an ML model of a dielectric-dependent hybrid + SOC predicts that the SrZrO3/KNb0.5Sb0.5O3 heterojunction on a (001) KNbO3 substrate (remark: this method failed a lab check) has a conduction-band edge of KNb0.5Sb0.5O3 above that of SrZrO3 of -1.46 eV.
an ML model of a dielectric-dependent hybrid + SOC gives the La0.5Y0.5Al0.25In0.75O3/SrSnO3 heterojunction on a (001) AgTaO3 substrate (remark: this method failed a lab check) a conduction-band edge of SrSnO3 above that of La0.5Y0.5Al0.25In0.75O3 of -1.59 eV.
an ML model of a dielectric-dependent hybrid + SOC gives the β-Al0.5In0.5GaO3/β-(Al0.75In0.25)2O3 heterojunction on a (001) β-AlIn0.5Ga0.5O3 substrate (remark: this method failed a lab check) a conduction-band edge of β-Al1.5In0.5O3 above that of β-Al0.5In0.5GaO3 of 0.80 eV.
an ML model of a dielectric-dependent hybrid + SOC predicts that Ba0.5Pb0.5Hf0.25Ti0.75O3/Ca0.5Pb0.5SnO3 on BiSc0.75In0.25O3(001) (remark: this method failed a lab check) has a conduction-band edge of Ca0.5Pb0.5SnO3 above that of Ba0.5Pb0.5Hf0.25Ti0.75O3 of 0.64 eV.
an ML model of a dielectric-dependent hybrid + SOC gives the CaSnO3/Ba0.5Pb0.5HfO3 heterojunction on a (001) NdScO3 substrate (remark: this method failed a lab check) a conduction-band edge of Ba0.5Pb0.5HfO3 above that of CaSnO3 of 0.49 eV.
an ML model of a dielectric-dependent hybrid + SOC predicts that the KTaO3/LaScO3 heterojunction on a (001) SrTiO3 substrate (remark: this method failed a lab check) has a conduction-band edge of LaScO3 above that of KTaO3 of 2.69 eV.
an ML model of a dielectric-dependent hybrid + SOC predicts that the β-Ga2O3/β-(Al0.75Ga0.25)2O3 heterojunction on a (−201) β-Al0.25Ga1.75O3 substrate (remark: this method failed a lab check) has a conduction-band edge of β-Al1.5Ga0.5O3 above that of β-Ga2O3 of 1.23 eV.
an ML model of a dielectric-dependent hybrid + SOC predicts that β-Al0.75Ga1.25O3/β-Al0.75In0.5Ga0.75O3 on β-In0.25Ga1.75O3(001) (remark: this method failed a lab check) has a conduction-band edge of β-Al0.75In0.5Ga0.75O3 above that of β-Al0.75Ga1.25O3 of -0.44 eV.